Surrogate-model predictions

{"formula": "m-HfO2", "case": "As on the O site next to B substituting for Hf", "xc": "surrogate HSE06", "binding energy (positive if they attract) (As_O(-1) + B_Hf(-1) → As_O–B_Hf(-2)) [eV]": 1.64}
{"formula": "4H-SiC", "case": "substitutional Te on the Si site adjacent to the In_Si substitutional defect", "xc": "ML-HSE06", "binding energy (positive if they attract) (In_Si(-1) + Te_Si(0) → In_Si–Te_Si(-1)) [eV]": 0.11}